Estimates, from a fitted model

For each compound: ML-estimated formation enthalpy [eV per atom]; ML-estimated bulk modulus [GPa]; ML-estimated Debye temperature [K]
Tl2Sn2O7 is -1.40, 183, 379
Zn3AsP is -0.32, 68, 301
F4RbYb is -3.89, 49.4, 278
La2Fe3I6Br6 is -1.22, 16.9, 130
SiBi is 0.04, 37.9, 169
samarium rhodium fluoride (SmRh2F9) is -2.60, 43.2, 277
ordered K0.5Cs0.5Cl is -2.28, 17.1, 176
barium nitride (BaN) is -0.64, 32.2, 191
Nb10Si7 is -0.68, 196, 519
magnesium silicide (MgSi) is -0.10, 61, 515
gallium indium phosphide (Ga0.9In0.1P) is -0.50, 84, 420
Ba3Ca2Pb3O11 is -2.24, 106, 333
cesium indium oxide (CsInO2) is -1.77, 64, 249
TiPb2 intermetallic is -0.13, 70, 178
LuB3 is -0.63, 179, 601
Ge3Bi2S6 is -0.40, 33.9, 209